SnAg2Mg in P4/mmm was studied in ML-r2SCAN, where its incompressibility equals 72 GPa.